# Surrogate-model predictions for known or invented materials

We ran ML-DFT (r2SCAN) on PtGe on AlGaAs2(001) and found that its specific interfacial energy is 0.65 J/m2.